Estimates, from a fitted model

# ML-estimated mean atomic volume [Å³]
BiBr2.7F0.3 = 31.6
Li3WClO4 = 13.80
Na3GeS4 = 22.3
Rb2Sn(HO)6 = 11.40
TiHN = 8.29
Mg2InAg2BiSe6 = 24.7
PdAs = 16.76
TmNi3B2 = 11.12
ZrSi4Zn4B2H2O18 = 10.75
VBrO6F8 = 14.44
H6C3Br2SO3F3 = 13.30
Na2LaCl5 = 25.5
Yb2Ge2Mn4Rh = 17.03
C10H4SeBr6 = 17.49
HgH4C2S2O8Br6 = 18.09
K4Fe2O5 = 17.26
AlH2K = 18.71
Ti4EuGe8 = 17.24
Ga7Se8 = 24.4
Nd4Hg15Br6O18 = 18.40
Mo0.25W0.75Se1.7Te0.32 = 21.3
Li2Cu = 15.46
Ca0.3Ba2.7Si2As4 = 29.4
YBaMn3.49Al0.51O7 (space group P31c, trigonal) = 13.50